Machine-learning estimates, not calculations

[surrogate HSE06] wurtzite GaN, nearest-neighbor pair of a hydrogen interstitial and molybdenum at a gallium site (remark: shallow levels aren't counted): ε(+1/0) − E_V = 2.47 eV
[ML-predicted HSE06] β-Ga2O3 in C2/m, Sr on the Ga site beside Cl substituting for O: complex binding energy with E_F at mid-gap = 0.53 eV
[estimated HSE06] wurtzite AlN, Ga_Al-Re_Al pair (remark: shallow levels aren't counted): ε(0/-1) above the valence band maximum = 4.56 eV
[ML-predicted HSE06] 2H-WS2, selenium at a sulfur site paired with a V_S vacancy (remark: shallow levels aren't counted): ε(0/-1) above the valence band maximum = 1.05 eV
[ML-HSE06] fluorite CaF2, Nb on Ca's site next to Y on Ca's site (remark: shallow levels aren't counted): transition level above valence band (0/-1) = 8.73 eV
[ML-estimated HSE06] HfO2 in Pca21, complex of Be substituting for Hf and Lu in place of one Hf atom: complex binding energy, Be_Hf(+1) + Lu_Hf(-1) → Be_Hf–Lu_Hf(0) = 1.02 eV
[ML-estimated HSE06] 4H-SiC, Co interstitial paired with the C_Si substitutional defect at nearest-neighbour distance: energy released by the reaction C_Si(0) + Co_i(0) → C_Si–Co_i(0) = 1.37 eV
[surrogate HSE06] β-Si3N4, B_Si-C_N pair: binding energy with pair and constituents neutral = 1.9 eV
[ML-HSE06] cuprite Cu2O, C on O's site next to Ti on Cu's site: neutral-state association energy = 2.07 eV
[ML-estimated HSE06] alpha-BeO, empty O lattice site directly beside P on the O sublattice (remark: shallow levels aren't counted): transition level above valence band (+5/+4) = 0.13 eV
[ML-predicted HSE06] wurtzite ZnO, Al_Zn-C_O complex: complex binding energy, Al_Zn(+1) + C_O(0) → Al_Zn–C_O(+1) = -0.11 eV
[ML-estimated HSE06] zinc-blende GaP, first-neighbour pair formed by a single Ag atom replacing Ga and Cl occupying one P site (remark: shallow levels aren't counted): ε(-1/-2) referenced to the valence band edge = 2.22 eV